an ML model of a learned potential gives a-Se-Ge-Te-Sb (29 at.% Ge, 11 at.% Te and 10 at.% Sb, balance Se) a mass density ρ$_{m}$ of 4.67 g/cm^3.

ML-r²SCAN+U gives neutral V$_{\mathrm{Sr}}$ in SrCo$_{2}$(AsO$_{4}$)$_{2}$ (space group No. 148) (Sr-rich) a formation energy E$_{f}$ of 9.20 eV.